Machine-learning estimates, not calculations

Within ML-estimated HSE06, K on Hf's site next to Ti on Hf's site in HfO2 (space group Pca21) (remark: shallow levels aren't counted) is found to have a (3−/4−) defect level above the top of the valence band of 4.56 eV. Within surrogate HSE06, a Na substitutional on Al complexed with a Be substitutional on Al in alpha-Al2O3 (remark: shallow levels aren't counted) is found to have a (2−/3−) defect level above the top of the valence band of 2.69 eV. Within estimated HSE06, a Nb substitutional on Zr complexed with a Cd substitutional on Zr in monoclinic ZrO2 (space group P21/c, #14) (remark: shallow levels aren't counted) is found to have a (−/2−) defect level above the top of the valence band of 4.24 eV. A Cu interstitial complexed with a Mg substitutional on Si in 4H-SiC was studied in estimated HSE06 (remark: shallow levels aren't counted), where its (+/0) defect level above the top of the valence band equals 0.29 eV.